SrO (100) (Fm-3m) covered by ZrTe3 (001) (P2_1/m), lattice match 2 / ML-r²SCAN+rVV10 with HSE06 band edges (remark: this method failed a lab check) / electron barrier 3.99 eV
Na (110) (Im-3m) grown on Po (100) (Pm-3m) / ML-r²SCAN+rVV10 (remark: this method failed a lab check) / work of separation 1.17 J/m²
SrGe8N7F13 (space group #112) / ML-r2SCAN / electronic permittivity by r2SCAN 2.79
non-crystalline GeAsTeSe (atomic ratio Ge:As:Te:Se = 5:18:41:36) / an ML model of a learned potential / density 4.90 g/cm³
Zr4SnGeIr2(001) surface (space group #62) / ML-r2SCAN / surface energy 1.63 J/m²
Mo (110) coating on BAs (110) (zinc blende type) / ML-r²SCAN+rVV10 (remark: this method failed a lab check) / work of separation 3.21 J/m²
2L-MgMoTeO6 / ML-r²SCAN+rVV10 (remark: this method failed a lab check) / work of separation 0.513 J/m²
LaGdO3 (space group P3m1) / ML-r2SCAN / mean lattice thermal conductivity with one isotope of each element at 300 K by the Boltzmann equation in r2SCAN 4.1 W/(m K)
Sm2O2Te (101) (I4/mmm)/La2O2Se (0001) (P-3m1) heterojunction / ML-r²SCAN+rVV10 with HSE06 band edges (remark: 4f levels left out) / valence offset (film less substrate) 0.91 eV
monolayer ZrNCl on PdBi2 / ML-r²SCAN+rVV10 with HSE06 band edges (remark: this method failed a lab check) / electron barrier 0.14 eV
Cr2Sc3B6 (space group #65) / ML-r2SCAN / formation energy -0.64 eV per atom
β-Ga1.5In0.5O3/β-Ga1.5Al0.5O3 heterojunction grown on β-In0.25Ga1.75O3(001) / an ML model of a dielectric-dependent hybrid+SOC (remark: this method failed a lab check) / electron barrier from the first layer into the second 0.58 eV
1L-PbI2/Rh (100) interface / ML-r²SCAN+rVV10 / unrelaxed work of separation 1.95 J/m²
Pd2B on top of Ge (111) / ML-r2SCAN / interface energy 0.19 J/m²
In4AsP3 (space group #215), Na interstitial (Na_i) / ML-HSE06 (remark: further charges may be stable) / transition level above valence band (+1/0) 1.14 eV
β-Al0.25In0.5Ga1.25O3/β-Al1.5In0.25Ga0.25O3 on β-Al0.5In0.25Ga1.25O3(−201) / an ML model of a dielectric-dependent hybrid+SOC (remark: this method failed a lab check) / electron barrier from the first layer into the second 0.97 eV
1L-phosphorene/Nb (100) interface / ML-r²SCAN+rVV10 / unrelaxed work of separation 6.38 J/m²
Sc3InSe2S4 (space group C2/c), temperature: 300 / ML-r2SCAN / mean lattice thermal conductivity with one isotope of each element at 300 K by the Boltzmann equation in r2SCAN 2.23 W/(m K)
Rb6Ge2PtSe3S3O2 (space group P21) / ML-r2SCAN / bulk modulus 19.4 GPa
Mo4AlN5 (space group #160) / ML-r2SCAN / formation energy -0.65 eV per atom
Cd3Ag–a-ZrO2 interface / ML-r2SCAN (remark: a learned potential made the glass) / unrelaxed work of separation 0.51 J/m²
Sn4IrPtLa2 (space group #156) / ML-r2SCAN / plasma frequency 3.62 eV
LaAl3Te6 (space group I222) / ML-r²SCAN and r²SCAN+rVV10 / static dielectric constant 12.9
Na2As2H6NClO6 (space group #7) / ML-HSE06 / predicted band gap 5.77 eV